Estimates, from a fitted model

Columns: ML-estimated fundamental gap [eV]; ML-estimated bulk modulus K [GPa]
HgBr₁.₉Cl₀.₁: 3.3 14.2
Rb3NaCeAsSe6: 1.7 20.9
Cu₂GeSe₂.₆₅S₀.₃₅: 1.0 66
KMgP2.9V0.1O9: 3.8 55
Cl5 N3 S4 Te1: 2.6 13.4
CsK₀.₆₃Tl₀.₂₇Cl₃: 2.9 13.4
Ba1 S8 Sb2 Tl4: 1.9 22.1
Cu2 Mn1 O4 Sn1: 1.7 125
In₀.₃₆Ga₀.₆₄P: 2.1 80
Cs₂Ga₀.₁Sn₀.₉₇I₅.₉: 1.2 10.5
Cl3 Cs2 Na1: 7.8 18.5
Mg2Sb1.8As0.2O7: 4.5 170
Cu₀.₈₅Zn₀.₁₅I₂O₆: 2.5 31.0
Ca₁.₈Sn₀.₂PI: 2.1 35.6
Ag3 Hg2 In3 S8: 1.6 50.1
In2 Li2 O6 Si1: 4.6 107